## La2RhO4 (I4/mmm, no. 139)
ML-hybrid DFT (HSE06) results
estimated band gap: 0.00 eV

## I4/mcm KInTe2(211) on R-3m B6O(0001)
ML-r2SCAN+rVV10 with HSE06 band edges results
ΔE_v (KInTe2 relative to B6O): 1.25 eV

## Sc2NbPd5S2O (P6_3/mmc, no. 194)
ML-DFT (r2SCAN) results
plasma frequency: 2.76 eV

## Mn2FeTeO6 (P-1, no. 2)
ML-r2SCAN+U and HSE06 results
ε(0): 13.5

## Sb2Te2S (R-3m, no. 166), Sb_Te–Te_Sb double antisite, charge: 0
ML-r2SCAN+rVV10 results
ΔE for site exchange of a nearby atom pair: 1.09 eV

## a-S18Si39Te43
ML-hybrid DFT (HSE06) results
remark: a learned potential made the glass
estimated E_g (without band tails): 2.06 eV

## Mg3Ni4O8 (P1, no. 1)
ML-hybrid DFT (HSE06) results
electronic dielectric constant: 5.07

## In7Sn5 (Pmm2, no. 25)
ML-DFT (r2SCAN) results
plasma frequency: 7.70 eV